Estimates, from a fitted model

# ML-estimated effective electron mass [m₀]; ML-estimated band gap [eV]; ML-estimated Vickers hardness [gigapascals]; ML-estimated enthalpy of formation [eV atom⁻¹]; ML-estimated bulk modulus [GPa]
RhBr3 is 1.7 1.50 1.71 -0.59 24
Ca1.15Rh1.65Ir0.05Sn0.15O4 is 1.6 1.61 9.9 -1.85 170
Tl3SbO3 is 0.51 2.12 1.27 -0.96 24
InHo3Te6 is 0.42 0.99 2.16 -1.28 42
BaSr2Te3 is 0.40 3.32 1.30 -1.98 34
Cd2Si is 0.15 0.51 3.05 0.02 63
AgGa5S8 is 0.26 2.89 3.66 -0.85 49
BaRbSb is 0.26 1.32 1.20 -0.89 20
In3NdAs4 is 0.08 0.43 3.80 -0.57 67